- amorphous Hf77Fe23 oxide: ML-r2SCAN+rVV10 (remark: a learned potential made the glass) energy of formation from the elements -3.42 eV/atom
- melt-quenched amorphous MoZrBN (atomic ratio Mo:Zr:B:N = 57:29:7:7): ML-DFT-r2SCAN (remark: a learned potential made the glass) energy of formation from the elements -0.05 eV/atom
- amorphous Sr95La5 oxide: ML-r2SCAN+rVV10 (remark: a learned potential made the glass) energy of formation from the elements -2.86 eV/atom
- amorphous Fe43Ni48B9: ML-DFT-r2SCAN (remark: a learned potential made the glass) energy of formation from the elements 0.03 eV/atom
- amorphous Pt46Sr21Lu20Hf13 oxynitride with 35% N: ML-r2SCAN+rVV10 (remark: a learned potential made the glass) energy of formation from the elements -2.14 eV/atom
- amorphous Ge29Ga30Se27Te14: ML-r2SCAN+rVV10 (remark: a learned potential made the glass) energy of formation from the elements -0.24 eV/atom
- melt-quenched amorphous ZrSiBP (atomic ratio Zr:Si:B:P = 19:49:7:25): ML-DFT-r2SCAN (remark: a learned potential made the glass) energy of formation from the elements -0.18 eV/atom
- melt-quenched amorphous B22.3Al19.1Y4.1O27.3N27.3: ML-r2SCAN+rVV10 (remark: a learned potential made the glass) energy of formation from the elements -2.02 eV/atom
- melt-quenched amorphous SiC0.515 (2.352 g/cm3): ML-r2SCAN+rVV10 (remark: a learned potential made the glass) energy of formation from the elements 0.31 eV/atom
- amorphous Ti54Zr30La16 oxide: ML-r2SCAN+rVV10 (remark: a learned potential made the glass) energy of formation from the elements -3.52 eV/atom
- melt-quenched amorphous Mg14.9Hf14.1In11.2O59.8: ML-r2SCAN+rVV10 (remark: a learned potential made the glass) energy of formation from the elements -2.91 eV/atom
- melt-quenched amorphous In25.2Y9.2Ga5.6O60: ML-r2SCAN+rVV10 (remark: a learned potential made the glass) energy of formation from the elements -2.27 eV/atom